Machine-learning estimates, not calculations

ML-estimated r2SCAN+rVV10 predicts that a cubic Ti₂C (100)/cubic PbS (100) junction (remark: this method failed a lab check: work of separation) has a separation work of 2.6 J/m^2.
ML-estimated r2SCAN+rVV10 gives an orthorhombic TiSi (210)/cubic LaPb₃ (100) junction a separation work of 1.8 J/m^2.
ML-estimated r2SCAN+rVV10 gives Cmcm Fe3Al2Si4(001) on Pm-3m YZn(100) a separation work of 3.4 J/m^2.
ML-estimated r2SCAN+rVV10 gives Fddd TiSi2(010) on Ibam SiSe2(010) (remark: this method failed a lab check: work of separation) a separation work of 0.7 J/m^2.